- ScRuIn$_2$ (space group Fm-3m, #225): ML-r²SCAN elastic shear modulus 34.4 GPa
- BiAuS2 (space group I-4m2): ML-r²SCAN elastic shear modulus 10.1 GPa